Approximate values from a learned model for materials that may not exist

formula & space group & functional & remark & result \\
\hline
CeRhBr6 & R-3 & ML-r2SCAN meta-GGA & - & m$_e$* 11 mₑ \\
amorphous Y0.8Nd0.2O1.5 on Ge & - & ML-r²SCAN with hybrid band edges & a learned potential made the glass; this method failed a lab check; 4f levels left out & conduction-band edge of Y$_{0.8}$Nd$_{0.2}$O$_{1.5}$ above that of Ge 2.5 eV \\
NaSbSeS(11$\bar{2}$0) slab & R3m & ML-r2SCAN meta-GGA & - & surface energy γ 0.3 J m-2 \\
glassy Si$_{21.2}$Al$_{20.4}$O$_{29.2}$N$_{29.2}$ & - & ML-r²SCAN with HSE06's shift & a learned potential made the glass; this method failed a lab check & estimated optical band gap E$_g$ from the Tauc plot 5.0 eV \\